Estimates, from a fitted model

ML-estimated band gap [eV]
Mn0.94Pd0.06Al2O4 | 3.98
EuTi2PO8 | 3.15
Ba3Bi2S6 | 1.41
TlTmS0.4Se1.6 | 1.53
CuGeHo3Se7 | 1.82
Li5Nb0.2Os0.8O6 | 1.18
InBiS3 | 1.39
NaHfAgS3 | 2.04
La1.35Bi0.65S3 | 1.40
LaBiGa2O6 | 3.03
AlIn4ClO10 | 3.96
BaLaAgSe3 | 2.27
CoPH7SNO5 | 3.46
Sr0.2Ca0.8Nb2V2O11 | 2.26
TlGa5Se8 (C2/m, no. 12) | 2.32
In0.76Ga0.24N | 1.28
NdSrSeO | 1.43
Cs0.02K0.98I | 6.03
RbCuZrSe2.76Te0.24 | 0.84
Sc0.12Y0.88VO4 (I4_1/amd, no. 141) | 3.69
ZnNa2SnSe4 | 2.05
Cr3Cu6Se2O19 | 1.54
In3Ag7Te4O8 | 1.30
HoD3-type SmH3 | 2.47